Surrogate-model predictions for real and hypothetical materials:

| Formula | Functional | Remark | Result |
|---|---|---|---|
| Bi in the Cu matrix (T = 750 K) | ML-r2SCAN | - | free energy of solute segregation to grain boundaries -1.02 eV |
| non-crystalline Cu61Zr18Au12Si9 | ML-r2SCAN | a learned potential made the glass; the modulus is about 15% above a fully relaxed glass's | E 97 GPa |